ML estimates for known or invented materials (not calculations)

Crystal	Method	Remark	ΔEv (Ge relative to ZnS) [eV]
Ge/ZnS on Si0.09375Ge0.90625(001)	ML-HSE06 + spin-orbit coupling	this method failed a lab check	1.83